Machine-learning estimates, not calculations

| crystal | case | method | remark | result |
|---|---|---|---|---|
| m-HfO2 | substitutional Cd on the Hf site in the first coordination shell of P on the O sublattice | estimated HSE06 | shallow levels aren't counted | +6/+5 level, VBM-referenced 0.09 eV |
| α-quartz SiO2 | N_O-O_i complex | surrogate HSE06 | shallow levels aren't counted | thermodynamic charge transition level (0/-1) from the valence band 3.78 eV |
| corundum (Al2O3) | Li on Al's site next to Si on Al's site | ML-HSE06 | shallow levels aren't counted | ε(-1/-3) − E_V 7.77 eV |